Estimated by a model fitted to DFT

[ML-r2SCAN+rVV10] trigonal SiTe2(10-10) on monoclinic Nb2Se(100): work of separation = 1.24 J m-2
[ML-r2SCAN+rVV10] tetragonal TaTe4(110) on cubic Ba3SnO(110): work of separation = 1.23 J m-2
[ML-r2SCAN+rVV10] tetragonal TiAl3(001) on monoclinic HfTe3(001): work of separation = 1.66 J m-2
[ML-r2SCAN+rVV10] β′-NbRu(110) on tetragonal CoPt(001): work of separation = 5.55 J m-2
[ML-r2SCAN+rVV10] defect chalcopyrite ZnIn2Se4(001) on double perovskite Ca3WO6(001): work of separation = 1.17 J m-2
[ML-r2SCAN+rVV10] hexagonal MgTe(10-10) on orthorhombic Sr2Sn(001): work of separation = 0.81 J m-2
[ML-r2SCAN+rVV10] trigonal V6C5(0001) on orthorhombic ScAlN2(100) [wurtzite (11-20)] (remark: this method failed a lab check: work of separation): work of separation = 2.9 J m-2
[ML-r2SCAN+rVV10] hexagonal Pd2Ge(11-21) on tetragonal MoO2(100): work of separation = 1.02 J m-2
[ML-r2SCAN+rVV10] cubic TbHg(100) on rock-salt NdS(100): work of separation = 1.92 J m-2
[ML-r2SCAN+rVV10] Fm-3m BaTe(100) on F-43m GaP(110): work of separation = 0.38 J m-2
[ML-r2SCAN+rVV10] Cu(111) on top of BaF2(111) (fluorite structure) (remark: this method failed a lab check: a work of adhesion's change between two substrates): work of separation = 0.46 J m-2
[ML-r2SCAN+rVV10] orthorhombic Ag3Sn(001) on orthorhombic Mo2C(111): work of separation = 2.79 J m-2
[ML-r2SCAN+rVV10] fluorite ThO2(111) on orthorhombic OsAs2(010): work of separation = 0.64 J m-2
[ML-r2SCAN+rVV10] trigonal CaCd2P2(10-11) on hexagonal ZnO(10-10): work of separation = 1.12 J m-2
[ML-r2SCAN+rVV10] tetragonal Nb3Si2(100) on bcc Ra(110): work of separation = 1.39 J m-2
[ML-r2SCAN+rVV10] D03 LaMg3(110) on γ-Sr2GeSe4(100) (remark: this method failed a lab check: work of separation): work of separation = 1.39 J m-2
[ML-r2SCAN+rVV10] tetragonal Zr5Te4(110) on cubic KMgF3(110) (remark: this method failed a lab check: work of separation): work of separation = 0.54 J m-2
[ML-r2SCAN+rVV10] TaN(10-10) (P-6m2) on cubic HfN(100): work of separation = 2.55 J m-2
[ML-r2SCAN+rVV10] cubic Pd3Sn(110) on tetragonal BiOBr(001) (remark: this method failed a lab check: work of separation): work of separation = 0.82 J m-2
[ML-r2SCAN+rVV10] P42/mnm MoO2(100) on C2/c SrGa4O7(100) (remark: this method failed a lab check: work of separation): work of separation = 1.62 J m-2
[ML-r2SCAN+rVV10] marcasite-type CuSe2(010) on SiO2(001) (I-42d) (remark: this method failed a lab check: work of separation): work of separation = 0.88 J m-2
[ML-r2SCAN+rVV10] P63/mmc Ti2InN(0001) on P42/mnm SnO2(100) (remark: this method failed a lab check: work of separation): work of separation = 5.19 J m-2
[ML-r2SCAN+rVV10] bcc Ta(111) on monoclinic GaTe(20-1) (remark: this method failed a lab check: work of separation): work of separation = 1.73 J m-2
[ML-r2SCAN+rVV10] P63/mmc Ru(10-10) on P63/mmc Ta2GaC(0001): work of separation = 6.31 J m-2